{"compound": "RbLiSiF6", "space_group": "P312", "method": "ML-r²SCAN+rVV10", "hole mass (in the ab plane) [m_e]": 24.3}